Machine-learning estimates, not calculations

{"formula": "diamond cubic Si", "sg": "Fd-3m", "case": "S on Si's site next to interstitial Li", "xc": "estimated HSE06", "fixed-charge binding energy for S_Si(0) + Li_i(+1) → S_Si–Li_i(+1) [eV]": 0.69}
{"formula": "polar orthorhombic HfO2", "case": "Li on Hf's site next to W on Hf's site", "xc": "ML-HSE06", "binding energy when E_F lies at mid-gap [eV]": 1.48}
{"formula": "monoclinic ZrO2", "sg": "P21/c", "case": "one Ag atom in place of a host Zr atom and the Zr monovacancy on neighbouring sites", "xc": "ML-HSE06", "energy lowering upon pairing, Ag_Zr(-3) + v_Zr(-2) → Ag_Zr–v_Zr(-5) [eV]": 0.03}
{"formula": "4H-SiC", "case": "Ti at a Si site paired with a C_i interstitial", "xc": "ML-predicted HSE06", "binding energy of the pair in charge state 0 [eV]": 1.17}
{"formula": "quartz (SiO2)", "sg": "P3221", "case": "magnesium at a silicon site paired with an oxygen interstitial", "xc": "ML-predicted HSE06", "fixed-charge binding energy for Mg_Si(-2) + O_i(-2) → Mg_Si–O_i(-4) [eV]": -2.44}